| formula | space group | functional | remark | result |
|---|---|---|---|---|
| PdZn/GaP(001) interface | - | ML-r²SCAN | - | areal energy density of the interface 1.06 J/m2 |
| BaSrMgSbP | Cmc21, No. 36 | ML-HSE06 | - | electronic contribution to the dielectric constant 7.84 |
| ThCl3 | P-1 | ML-r²SCAN+U+rVV10 and HSE06 | - | static dielectric constant ε_0 9.7 |
| Rb2PuTa3O12 | R-3m | ML-r²SCAN | - | r2SCAN-calculated ε_inf 5.01 |
| amorphous As37Sb11In16S36 | - | ML-r²SCAN+rVV10 | a learned potential made the glass | mass density (ρ) 4.60 g/cm3 |
| K2Tl2CuZnF14 | C2/c, No. 15 | ML-r²SCAN | - | valence-band hole effective mass 16.9 m_e |
| a-Ga0.6Sc0.4O1.8 on a Si substrate | - | ML-r²SCAN with hybrid band edges | a learned potential made the glass; this method failed a lab check | CBO (Ga0.6Sc0.4O1.8 minus Si) 0.47 eV |
| PdPt4InGe | R3, No. 146 | ML-r²SCAN | - | predicted band gap 0.00 eV |